Machine-learning estimates, not calculations

| formula | space group | case | method | remark | result |
|---|---|---|---|---|---|
| anatase TiO2 | I41/amd | Ga on Ti's site next to interstitial Cr | ML-estimated HSE06 | shallow levels aren't counted | ε(+3/+2) referenced to the valence band edge 1.67 eV |
| germanium | - | complex of a Sn_Ge substitution and interstitial F | estimated HSE06 | shallow levels aren't counted | +1/-1 ionization level above the VBM 0.12 eV |
| 4H-SiC | P63mc | vanadium (V, which isn't a vacancy) on Si's site next to interstitial Ni | ML-predicted HSE06 | shallow levels aren't counted | ε(+/2+) − E_v 0.31 eV |
| cubic Sc2O3 | Ia-3 | 1NN complex of a single Ag atom replacing Sc with the Re-on-Sc substitution | ML-estimated HSE06 | shallow levels aren't counted | (0/-1) level measured from the valence band maximum 3.63 eV |
| alpha-Al2O3 | R-3c | P atom occupying an Al site paired with Si substituting for Al | ML-HSE06 | shallow levels aren't counted | -3/-5 level relative to the VBM 7.75 eV |
| α-quartz SiO2 | - | P_Si-Na_i complex | ML-HSE06 | shallow levels aren't counted | transition level for +2/0 relative to the VBM 4.39 eV |
| rutile SnO2 | - | N on O's site next to P on O's site | ML-HSE06 | shallow levels aren't counted | E(+5/+4) − E_VBM 0.44 eV |
| zinc-blende InP | F-43m | Li_In substitutional defect adjacent to the Y-on-In substitution | ML-HSE06 | shallow levels aren't counted | ε(0/-1) referenced to the valence band edge 0.2 eV |
| baddeleyite-type HfO2 | - | nearest-neighbor pair of substitutional La on the Hf sublattice and a F_O substitution | ML-estimated HSE06 | shallow levels aren't counted | ε(+2/+1) referenced to the valence band edge 0.2 eV |
| InGaZnO4 | P2/m | complex of S replacing an O atom and a Sn_Zn substitution, an ordered alloy | ML-predicted HSE06 | shallow levels aren't counted | location of ε(+6/+4) above the valence band edge 0.05 eV |
| HfSiO4 | I41/amd | In_Hf-N_O pair | estimated HSE06 | shallow levels aren't counted | (+1/0) level measured from the valence band maximum 1.66 eV |
| α-quartz GeO2 | P3121 | nearest-neighbour pair of Na at a site normally held by Ge and one C atom in an interstitial position | ML-estimated HSE06 | shallow levels aren't counted | E(+2/+1) − E_VBM 0.57 eV |
| bixbyite Y2O3 | - | nearest-neighbour configuration of one Te atom in place of a host O atom and Mo at a site normally held by Y | estimated HSE06 | shallow levels aren't counted | ε(+7/+5) referenced to the valence band edge 0.1 eV |
| zinc-blende ZnS | - | C on S's site next to Sc on Zn's site | estimated HSE06 | shallow levels aren't counted | transition level above valence band (0/-1) 1.18 eV |
| monoclinic ZrO2 | - | C on O's site next to interstitial Cu | surrogate HSE06 | shallow levels aren't counted | transition level above valence band (+2/0) 2.64 eV |
| wurtzite ZnO | - | complex of a Ta atom occupying a Zn site and a Zn interstitial | estimated HSE06 | shallow levels aren't counted | E(+5/+4) − E_VBM 1.13 eV |
| rhombohedral perovskite LaAlO3 | - | V_Al defect as a nearest neighbour of Ti substituting for La | ML-HSE06 | shallow levels aren't counted | -3/-4 ionization level above the VBM 5.1 eV |
| Hf0.5Zr0.5O2 in hafnia's polar orthorhombic form, with Hf and Zr in alternate (001) planes | - | Na-on-Hf substitution paired with a single Y atom replacing Zr at nearest-neighbour distance | ML-predicted HSE06 | shallow levels aren't counted | ε(+1/0) referenced to the valence band edge 0.56 eV |
| β-Ga2O3 | - | Cl on the O sublattice and the Te_O substitutional defect on neighbouring sites | ML-HSE06 | shallow levels aren't counted | E(+5/+3) − E_VBM 0.62 eV |
| bixbyite In2O3 | - | one N atom in place of a host O atom as a nearest neighbour of Fe substituting for In | estimated HSE06 | shallow levels aren't counted | transition level above valence band (+4/+3) 0.84 eV |
| diamond cubic Si | - | nearest-neighbor pair of interstitial Na and an extra, interstitial Co atom | ML-predicted HSE06 | shallow levels aren't counted | (+2/+1) level measured from the valence band maximum 0.71 eV |
| Si2N2O | Cmc21 | Zn-on-Si substitution paired with a vacancy left by a missing N atom at nearest-neighbour distance | estimated HSE06 | shallow levels aren't counted | ε(-2/-3) referenced to the valence band edge 5.65 eV |
| w-AlN | - | Ca on Al's site next to interstitial Ni | ML-HSE06 | shallow levels aren't counted | transition level above valence band (0/-1) 3.25 eV |
| rock-salt MgO | - | vacancy left by a missing Mg atom and a single As atom replacing Mg on neighbouring sites | ML-HSE06 | shallow levels aren't counted | transition level above valence band (+2/+1) 0.19 eV |